These calculated values have been blurred a little, so none is exact.

For a system consisting of a pair made of P-site C and In-site Zn (CP–ZnIn) in In1 P1, the approximate HSE06 metastable trap level E_t − E_v (+1/0) is about 0.1 eV.
The value we adopt for the approximate r2SCAN metastable trap level E_t − E_v (+2/+1) of a pair made of In-site Sn and a vacancy on the O sublattice (SnIn–VO) in bixbyite In₂O₃ (Ia3̄, cubic) is 1.01 eV.
What does approximate HSE06 give for the metastable trap level E_t − E_v (0/−1) of a pair made of O-site C and Al-site Zn (CO–ZnAl) in corundum (Al₂O₃)? about 3.73 eV.
Result for a vacancy on the Hf sublattice (VHf) in m-HfO₂ (remark: the host may rearrange around v_Hf(-1)), approximate r2SCAN level, metastable trap level E_t − E_v (−1/−2): about 0.7 eV.
The value we adopt for the approximate r2SCAN metastable trap level E_t − E_v (0/−1) of a pair made of Si-site Hf and interstitial H (Hf(Si)–Hᵢ) in alpha-quartz SiO₂ is 3.79 eV.
Note on a pair made of O-site N and a vacancy on the Y sublattice (NO–VY) in cubic Y₂O₃: metastable trap level E_t − E_v (+3/+2) with approximate HSE06 is 0.99 eV.
For a system consisting of a pair made of O-site F and Si-site P (FO–PSi) in Hf1 O4 Si1 (I4₁/amd, tetragonal) (remark: some electrons of F_O–P_Si(-6) may be the host's own; F_O–P_Si(-6) may not be converged; the host may rearrange around F_O–P_Si(-6)), the approximate HSE06 metastable trap level E_t − E_v (−5/−6) is about 6.38 eV.
The approximate r2SCAN result for the metastable trap level E_t − E_v (+1/0) of a pair made of Zr-site La and a vacancy on the O sublattice (LaZr–VO) in zircon (ZrSiO₄) is 3.06 eV.
Q: What is the approximate HSE06 metastable trap level E_t − E_v (+4/+3) for a pair made of O-site F and O-site N (FO–NO) in anatase TiO₂ (I4₁/amd, tetragonal)? A: 2.09 eV.
Applied to a pair made of O-site C and Zr-site Ge (CO–GeZr) in m-ZrO₂ (remark: the host may rearrange around C_O–Ge_Zr(+6); C_O–Ge_Zr(+6) may not be converged), approximate r2SCAN gives the metastable trap level E_t − E_v (+6/+5) as 1.49 eV.
Evaluating the metastable trap level E_t − E_v (+1/0) for C on Ge's site next to interstitial F in diamond-cubic Ge (Fd-3m) with approximate HSE06 gives about 1.1 eV.
If approximate HSE06 is used for a pair made of N-site F and Ga-site Ge (FN–GeGa) in Ga1 N1, the resulting metastable trap level E_t − E_v (+3/+2) is about 1.5 eV.
